Estimated by a model fitted to DFT

We ran estimated HSE06 on the V_Si-Na_i complex in silicon and found that its defect-pair binding energy for v_Si(-1) + Na_i(+1) → v_Si–Na_i(0) is 1.02 eV.